## Cs4Si9 [I4mm]
ML-hybrid DFT (HSE06) results
estimated electronic band gap: 2.24 eV

## amorphous Sb22Se38Lu40
ML-r2SCAN+rVV10 results
remark: a learned potential made the glass
volumetric mass density: 8.18 g/cm3

## PbZr0.25Ti0.75O3/Sr0.5Pb0.5SnO3 interface on a (001) LaAl0.5Ga0.5O3 substrate
an ML model of a dielectric-dependent hybrid+SOC results
remark: this method failed a lab check
valence-band offset (PbZr0.25Ti0.75O3 minus Sr0.5Pb0.5SnO3): 0.47 eV

## ordered Cd0.8Zn0.2Se [R3m]
ML-HSE06+D3 results
E_form: -0.72 eV per atom

## LiNaCoO2 [Cccm]
ML-hybrid DFT (HSE06) results
ε_inf: 3.33

## amorphous Al0.81Si0.11B0.08O0.64N0.61
ML-r2SCAN+rVV10 results
remark: a learned potential made the glass
ΔE_form: -2.17 eV per atom

## amorphous Sr61Al19Si16Y4 oxide
ML-hybrid DFT (HSE06) results
remark: a learned potential made the glass
estimated gap with tail states: 4.63 eV

## Ag2ZnVTe4 [P1]
ML-r2SCAN+rVV10 results
remark: without LO-TO splitting
highest Γ-point phonon frequency: 242 1/cm

## TaMn4NbZn6Ga [I4mm], (100)-oriented surface
ML-DFT (r2SCAN) results
fluorine adsorption energy calculated with the r²SCAN functional: -1.84 eV

## AlTa(VO4)2(SO4) [Cc]
ML-DFT (r2SCAN) results
remark: without LO-TO splitting
highest Γ-point phonon frequency: 1224 1/cm

## Cs2CaCe2S6 [C2/m]
ML-r2SCAN+rVV10 results
directionally averaged lattice thermal conductivity κ_l at 300 K for a monoisotopic composition (Peierls–Boltzmann equation, r2SCAN): 1.95 W m-1 K-1

## Zn0.5Cd0.5S/In0.3125Al0.6875As0.25P0.75 on AlP(001)
ML-HSE06+SOC results
remark: this method failed a lab check
conduction-band offset (In0.3125Al0.6875As0.25P0.75 minus Zn0.5Cd0.5S): 0.20 eV

## BeScGaZrO6 [P21/c]
ML-DFT (r2SCAN) results
directionally averaged lattice thermal conductivity κ_l at 300 K for a monoisotopic composition (Peierls–Boltzmann equation, r2SCAN): 5.7 W m-1 K-1

## TiN(001)/GaPO4(01−12) interface
ML-r2SCAN+rVV10 with HSE06 band edges results
electron injection barrier: 1.82 eV

## amorphous Te79As16Si5
an ML model of a learned potential results
volumetric mass density: 5.48 g/cm3

## CuAl2(211) [I4/mcm]/BP(111)B [F-43m] interface
ML-r2SCAN+rVV10 with HSE06 band edges results
remark: this method failed a lab check
electron injection barrier: 1.20 eV

## FrCs2RbBr3F [Amm2]
ML-DFT (r2SCAN) results
E_form: -2.18 eV per atom

## CdS0.1875Te0.8125/Hg0.1875Cd0.8125Se0.1875Te0.8125 interface on a (001) CdTe substrate
ML-HSE06+SOC results
remark: this method failed a lab check
conduction-band offset (Hg0.1875Cd0.8125Se0.1875Te0.8125 minus CdS0.1875Te0.8125): -0.21 eV

## SrBa2BiTe [Pnma]
ML-r2SCAN+rVV10 results
bulk modulus K: 26.6 GPa

## Ag2PbSiS4 [P1]
ML-r2SCAN, without spin-orbit coupling, over all directions results
m_e*: 0.56 m0

## amorphous HfO2-Nb2O5-B2O3 (molar ratio 70.1:15.6:14.3)
ML-DFT (r2SCAN) results
remark: a learned potential made the glass
ε_s: 16.2

## PtTe–ZnO(0001) interface
ML-r2SCAN with HSE06 band edges results
remark: this method failed a lab check
electron injection barrier: -0.55 eV

## Fm-3m Au(110) on Pm-3m Fe4N(110)
ML-r2SCAN+rVV10 results
remark: this method failed a lab check
work of separation per unit area: 3.40 J m⁻²

## amorphous Sb33Ga30Se27Te10
an ML model of a learned potential results
volumetric mass density: 5.30 g/cm3

## GaN [F-43m], N migration by the vacancy mechanism, charge: -3, path: the easiest
ML-HSE06 on a learned potential's paths results
E_mig: 2.89 eV

## RbH2PO4 [P21/m]
ML-DFT (r2SCAN) results
m_e*: 0.49 m0

## monolayer GeS on Cu3Au(111)
ML-r2SCAN+rVV10 results
unrelaxed interfacial cleavage energy: 1.00 J m⁻²

## BeSi3 on amorphous ZrO2 with 4.5 O/nm² between them
ML-DFT (r2SCAN) results
remark: a learned potential made the glass; this method failed a lab check
effective work function of the metal on the dielectric: 3.73 eV

## 1L-Bi2Te3 in contact with ZrSiS
ML-r2SCAN+rVV10 with HSE06 band edges results
remark: this method failed a lab check
electron injection barrier: -0.26 eV

## AgNbO3/AgTaO3 interface on a (001) CaGeO3 substrate
an ML model of a dielectric-dependent hybrid+SOC results
remark: this method failed a lab check
valence-band offset (AgNbO3 minus AgTaO3): 0.31 eV

## Sc2Te2Ag [I4/mmm], neutral Sc vacancy, Sc-rich regime
ML-DFT (r2SCAN) results
defect formation energy: 0.84 eV

## Au(110) [Fm-3m]/KBrO3(11-20) [R3m] interface
ML-r2SCAN+rVV10 with HSE06 band edges results
remark: this method failed a lab check
electron injection barrier: 1.71 eV